ML estimates for real and hypothetical materials (not simulated directly).

crystal, space group, functional, linear spin-splitting coefficient for holes [eV Å]
SnCO4, "Pnma, orthorhombic", ML-r2SCAN + SOC, 0.0000
Zn3SnO2F6, "P-3m1, trigonal", ML-r2SCAN + SOC, 0.0000
RbSb(NO3)2, "C2/c, monoclinic", ML-r2SCAN + SOC, 0.0000
Rb2ZnGe, "Cmcm, orthorhombic", ML-r2SCAN + SOC, 0.0000
BaCaMgCl6, "C2, monoclinic", ML-r2SCAN + SOC, 0.0913
C10H8CdCl4N2, "P2_1/c, monoclinic", ML-r2SCAN + SOC, 0.0000
Cs6Ca2AgCl21, "P2_1, monoclinic", ML-r2SCAN + SOC, 0.0678
CaAg2PdBr6, "C2/m, monoclinic", ML-r2SCAN + SOC, 0.0000
ErTeCl, P4/nmm, ML-r2SCAN + SOC, 0.0000
Cs2AgTaS4, "Fddd, orthorhombic", ML-r2SCAN + SOC, 0.0000
Cs2RbAs2Cl9, "P-3m1, trigonal", ML-r2SCAN + SOC, 0.0000
SrTiV2O8, "P-3m1, trigonal", ML-r2SCAN + SOC, 0.0000
MoO2F2, Cc, ML-r2SCAN + SOC, 0.0778
C5H9N3S, "P-1, triclinic", ML-r2SCAN + SOC, 0.0000
Hg3SnO2F6, "P-3m1, trigonal", ML-r2SCAN + SOC, 0.0000
Na2MgPdF6, P2, ML-r2SCAN + SOC, 0.0611